Task: estimate the ML-r2SCAN with HSE06 band edges result for Er/α-Ga2O3(11-20) (remark: this method failed a lab check; 4f levels left out).
Answer: hole barrier 4.26 eV

Task: estimate the ML-r2SCAN with HSE06 band edges result for ZrNi2Si2/4H-SiC(000-1) (remark: this method failed a lab check).
Answer: hole barrier 1.36 eV

Task: estimate the ML-r2SCAN with HSE06 band edges result for V3Ir/AlP(001) (remark: this method failed a lab check).
Answer: hole barrier 1.55 eV

Q: What does ML-r2SCAN with HSE06 band edges give for Ru2Si/ZnO(000-1) (remark: this method failed a lab check)?
A: The hole barrier is 2.48 eV.